yttrium tungstate [Pbcn] was studied in ML-HSE06, where its predicted energy band gap equals 6.36 eV. Within ML-HSE06, Ti3B3N [P-6m2] is found to have a predicted energy band gap of 0.00 eV. Within ML-HSE06, NaLi3CoH6 [R3m] is found to have a predicted energy band gap of 0.57 eV. Within ML-HSE06, Mn2HfSe4 [C2/c] is found to have a predicted energy band gap of 1.38 eV. Tl5Hg2I4Br5 [I4/mcm] was studied in ML-HSE06, where its predicted energy band gap equals 2.62 eV. Tl2SnO3 [C222] was studied in ML-HSE06, where its predicted energy band gap equals 2.31 eV. Within ML-HSE06, WAl6O12 [Pnnm] is found to have a predicted energy band gap of 4.21 eV. Dy3Th3SbO13 [R-3] was studied in ML-HSE06 (remark: 4f levels left out), where its predicted energy band gap equals 5.22 eV. calcium hexafluorotitanate [C2/m] was studied in ML-HSE06, where its predicted energy band gap equals 7.00 eV. Tl2SnP2O6 [P-3m1] was studied in ML-G0W0 with spin-orbit coupling, where its predicted energy band gap equals 4.30 eV. ZrSO [P21/m] was studied in ML-HSE06, where its predicted energy band gap equals 2.67 eV. Cu11Nb6O26 [P-1] was studied in ML-HSE06, where its predicted energy band gap equals 3.19 eV. AlPt3 [P4/mmm] was studied in ML-HSE06, where its predicted energy band gap equals 0.00 eV. K4Mg5Be6B3Se16 [P-1] was studied in ML-HSEsol, where its predicted energy band gap equals 2.06 eV. Within ML-HSE06, Os2SbAs7 [P1] is found to have a predicted energy band gap of 0.66 eV. Bi2PNO2F12 [Pa-3] was studied in ML-HSE06, where its predicted energy band gap equals 4.91 eV. Within ML-DD-r²SCANH with spin-orbit coupling, HgReCl6 [R3] is found to have a predicted energy band gap of 3.11 eV. Within ML-HSE06, K2Cd2Te3 [C2/c] is found to have a predicted energy band gap of 2.07 eV. Within ML-HSE06, TlCr7In3IrTa4O28 [P1] is found to have a predicted energy band gap of 1.84 eV. DyY2ScH9 [P-4] was studied in ML-HSE06 (remark: 4f levels left out), where its predicted energy band gap equals 0.00 eV. Within ML-HSE06, Ta2Nb6S15O5 [P3] is found to have a predicted energy band gap of 1.49 eV. Within ML-HSE06, TlMoO2(PO4) [Fddd] is found to have a predicted energy band gap of 3.85 eV. CsCaY3SeS4 [Cm] was studied in ML-HSEsol, where its predicted energy band gap equals 0.00 eV. Rb2CdSn2S4 [Iba2] was studied in ML-HSE06, where its predicted energy band gap equals 1.93 eV.